Formula, Functional, Interfacial energy γ [J m-2]
CaSn3 on Ge(110), ML-r2SCAN meta-GGA, 0.27